A fitted model's guesses for possibly hypothetical materials (not calculations)

When the fluorite-type F2Hg (100) surface (from the bulk band edges) is calculated with ML-HSE06, the ionization energy is 9.43 eV.
When the AuCu2Sn3 (121) surface (Immm, no. 71) is calculated with ML-r2SCAN, the work function is 4.39 eV.
When amorphous Si0.41Y0.33Ta0.26O1.29N0.45 is calculated with ML-r2SCAN (remark: a learned potential made the glass), the formation energy is -2.68 eV/atom.
We ran ML-r2SCAN on one rhodium and one magnesium atom with their lattice sites swapped in MgO3Rh (R-3, no. 148) (charge: 0) and found that its energy to exchange two nearby atoms is 1.44 eV.
When Au2Cu4In2Mg3 (P-3m1, no. 164) is calculated with ML-r2SCAN, the shear modulus is 28.3 GPa.
When cubic NaBr (100)/rhombohedral B6P (10-11) is calculated with ML-r2SCAN+rVV10 (remark: this method failed a lab check), the work of separation is 0.50 J/m².
When SrAgGa2As (Imm2) is calculated with ML-r2SCAN, the predicted band gap is 0.00 eV.
When the Ga3La3Zn2 (131) surface (Cmcm, no. 63) is calculated with ML-r2SCAN, the work function is 3.32 eV.
We ran an ML model of the study of a defect (r2SCAN+rVV10, against HSE06's band edges) on an interstitial Na atom in Ag2GeHgSe3Te (Cm, no. 8) (remark: further charges may be stable) and found that its defect's formation energy in mid-gap, under the growth that favours it is 0.58 eV.
We ran ML-DD-RSH-CAM on Mn at the Al position in Al2S4Zn (Fd-3m, no. 227) (remark: further charges may be stable) and found that its transition level above valence band (0/-1) is 1.35 eV.
When GeNiO5Ti (Cc, no. 9) is calculated with ML-r2SCAN+U, the hole mass is 4.6 m_e.
When the Ba2Li6SrTe6 (10-14) surface (R-3, no. 148) is calculated with an ML model of the study of adsorption in HSE06+D4 (starting from r2SCAN's structures), the adsorption energy of CO by HSE06+D4 is -0.45 eV.
We ran ML-r2SCAN with HSE06 band edges on a native Re interstitial in O7Re2 (P212121, no. 19) (remark: further charges may be stable) and found that its transition level above valence band (+1/0) is 3.08 eV.
When ScNb3Zn (P4mm) is calculated with ML-PBEsol, the formation energy is -0.05 eV per atom.
When Rh5VZr6 (Immm, no. 71) is calculated with ML-r2SCAN, the plasma frequency is 3.17 eV.
We ran ML-HSE06 on the MgO4RbV (100) surface (Pnma, no. 62) (from the bulk band edges) and found that its ionization energy is 6.65 eV.
When Cu on Cd's site in Na6CdCl8 (Fm-3m) is calculated with ML-r2SCAN with HSE06 band edges (remark: further charges may be stable), the transition level above valence band (0/-1) is 3.21 eV.
When hexagonal TaB2 (10-12)/Ti3Ni4 (001) [Immm] is calculated with ML-r2SCAN+rVV10 (remark: this method failed a lab check), the work of separation is 4.58 J/m².
When Ca2O7ScSrTa (C2, no. 5) is calculated with ML-r2SCAN (remark: without LO-TO splitting), the highest zone-center phonon is 799 cm⁻¹.
We ran ML-r2SCAN with HSE06 band edges on Pm at the Ga position in Ga2SeSi (I-42d, no. 122) (under the most favorable growth conditions for the defect) (remark: further charges may be stable) and found that its formation energy with Fermi level in mid gap is 3.02 eV.
When one germanium and one ruthenium atom with their lattice sites swapped in GeRu3 (I-4, no. 82) (charge: 0) is calculated with ML-r2SCAN, the energy to exchange two nearby atoms is 1.41 eV.
When Co6Ga12NiPd2Rh3 (I4/mmm, no. 139) is calculated with ML-r2SCAN, the shear modulus is 69 GPa.
We ran ML-r2SCAN on crystalline HfN on amorphous Al2O3 (remark: a learned potential made the glass; this method failed a lab check) and found that its effective work function is 5.06 eV.
We ran ML-DD-RSH-CAM on Na at the Ba position in Ba2CaO6W (I4/m, no. 87) (remark: further charges may be stable) and found that its transition level above valence band (+1/0) is 1.64 eV.